Estimates for ideal, clean interfaces

WSi2(001) [I4/mmm] on top of PmPo(100) [Fm-3m] was studied in ML-estimated r²SCAN+rVV10, where its interface separation energy equals 2.05 J m⁻². Within ML-estimated r²SCAN+rVV10, SiGe(110) [F-43m] on top of Ag2SiO3(001) [P2_12_12_1] is found to have an interface separation energy of 2.23 J m⁻². RuAl(100) [Pm-3m] on top of TbTe(100) [Fm-3m] was studied in ML-estimated r²SCAN+rVV10, where its interface separation energy equals 3.21 J m⁻². Within ML-estimated r²SCAN+rVV10, HgPo(110) [Fm-3m] on top of CsBr(110) [Pm-3m] (remark: this method failed a lab check: work of separation) is found to have an interface separation energy of 0.41 J m⁻². I4/mmm In(101) on Fm-3m LaH2(111) was studied in ML-estimated r²SCAN+rVV10, where its interface separation energy equals 1.44 J m⁻². Within ML-estimated r²SCAN+rVV10, Co(110) [Fm-3m] on top of AuSn(10-11) [P6_3/mmc] is found to have an interface separation energy of 3.02 J m⁻². Pd3Sn(100) [Pm-3m] on top of LiZn(100) [Fd-3m] was studied in ML-estimated r²SCAN+rVV10, where its interface separation energy equals 3.12 J m⁻². Within ML-estimated r²SCAN+rVV10, Fm-3m InTe(111) on Pm-3m Cu3Au(110) is found to have an interface separation energy of 1.8 J m⁻². WSi2(101) [I4/mmm] on top of HgIn(10-14) [R-3m] was studied in ML-estimated r²SCAN+rVV10, where its interface separation energy equals 1.68 J m⁻². TaRu(111) [P4/mmm] on top of ThOTe(001) [P4/nmm] was studied in ML-estimated r²SCAN+rVV10 (remark: this method failed a lab check: work of separation), where its interface separation energy equals 1.66 J m⁻². V3Sn(100) [Pm-3n] on top of Cu2ZnSnS4(100) [I-4] was studied in ML-estimated r²SCAN+rVV10 (remark: this method failed a lab check: work of separation), where its interface separation energy equals 2.62 J m⁻². Pm-3m ScPd3(100) on Fd-3m Si(111) was studied in ML-estimated r²SCAN+rVV10 (remark: this method failed a lab check: work of separation), where its interface separation energy equals 3.41 J m⁻². ZrN(100) [Fm-3m] on top of Rb2P3(001) [Fmmm] was studied in ML-estimated r²SCAN+rVV10 (remark: this method failed a lab check: work of separation), where its interface separation energy equals 0.3 J m⁻². P63/mmc Cd(0001) on Fm-3m Cu(100) was studied in ML-estimated r²SCAN+rVV10, where its interface separation energy equals 2.23 J m⁻². Within ML-estimated r²SCAN+rVV10, CdF2(110) [Fm-3m] on top of Sr3P2O8(0001) [R-3m] is found to have an interface separation energy of 0.85 J m⁻². Within ML-estimated r²SCAN+rVV10, the W(110)–W2B(101) interface (remark: this method has passed no lab check, and failed one on pairs that react) is found to have a work of interfacial separation per unit area of 5.7 J m⁻². Within ML-estimated r²SCAN+rVV10, the La(111)–BaSO4(100) interface (remark: this method failed a lab check: a work of adhesion's change between two substrates) is found to have a work of interfacial separation per unit area of 0.99 J m⁻². Within ML-estimated r²SCAN+rVV10, Pm-3m Sc3InN(110) on I-42m Cu2CdGeTe4(103) (remark: this method failed a lab check: work of separation) is found to have an interface separation energy of 2.19 J m⁻². Pt(100) [Fm-3m] on top of YGe(010) [Cmcm] was studied in ML-estimated r²SCAN+rVV10, where its interface separation energy equals 4.09 J m⁻². Within ML-estimated r²SCAN+rVV10, In(101) [I4/mmm] on top of BaAg2(011) [Imma] is found to have an interface separation energy of 1.17 J m⁻². Within ML-estimated r²SCAN+rVV10, the Cu(001)–α-silicon nitride-structured Si3N4(10−10) interface (remark: this method failed its lab check) is found to have a work of interfacial separation per unit area of 2.25 J m⁻². Within ML-estimated r²SCAN+rVV10, Tl(0001) [P6_3/mmc] on top of Ti6O(10-10) [P-31c] is found to have an interface separation energy of 2.29 J m⁻². Within ML-estimated r²SCAN+rVV10, AuSn4(010) [Ccce] on top of Cr(100) [Im-3m] is found to have an interface separation energy of 2.64 J m⁻². P6/mmm CoSn(0001) on Im-3m Ta(110) was studied in ML-estimated r²SCAN+rVV10, where its interface separation energy equals 5.07 J m⁻².